Estimated by a model fitted to DFT

Within ML-estimated HSE06, an interstitial Fe atom in the first coordination shell of a vacant O site in monoclinic HfO2 in P21/c is found to have a binding energy of the complex formed via v_O(0) + Fe_i(0) → v_O–Fe_i(0) of 1 eV.